Learned estimates of DFT results for known or invented materials

With ML-r²SCAN, we obtain for TbCd2Ru3Rh (space group Cmm2) an energy of formation of -0.17 eV per atom.

With ML-r²SCAN, we obtain for Ca2FeAs2 (space group C2/m) (remark: without LO-TO splitting) a top optical phonon of 269 cm⁻¹.

Calculations on amorphous Ti2Ta2O9 on GaAs with ML-r2SCAN with hybrid band edges (remark: a learned potential made the glass; this method failed a lab check) yield an electron barrier of 0.86 eV.

Calculations on Hg0.3125Cd0.6875Se/In0.125Al0.875P0.1875Sb0.8125 on CdSe(001) with ML-HSE06 + SOC (remark: this method failed a lab check) yield a hole barrier from the first layer into the second of -0.78 eV.